Approximate values from a learned model.

[ML-r²SCAN+rVV10 with HSE06 band edges] cubic LiBr (100) on an emplectite BiCuS2 (100) substrate: band offset VBM(LiBr) − VBM(BiCuS2) = -1.94 eV